Properties predicted by machine learning for possibly hypothetical materials (not simulated directly):

Compound & Method & Remark & Work of separation W_sep without relaxation [J m-2] \\
\hline
crystalline NbZr on top of a-ZrO2 & ML-r2SCAN & a learned potential made the glass & 4.0 \\